ML-r2SCAN predicts that GaCrRh2 in P4/mmm has a largest spin moment within a sphere of 3.01 μB.